Properties predicted by machine learning (not calculations):

With ML-DFT (r2SCAN), we obtain for C in hcp Co at 600 K a ΔG$_{seg}$ (bulk → GB) of -0.56 eV.